Estimates, from a fitted model

Columns: ML-estimated melting point [K]; ML-estimated Debye temperature [K]; ML-estimated volume per atom [Å³]
In2FeW3O13 is 1500 370 12.65
Li3GaO3 is 1500 630 9.64
CoCl3 (#176) is 490 220 21.9
Bi9Al8Nd26 is 1600 210 30.0
ZrCoGeF10 is 800 310 13.92
Fe2GeI2 is 900 160 24.6
BaGeH6 is 690 310 12.01
Cl6ErRb3 is 1100 170 34.2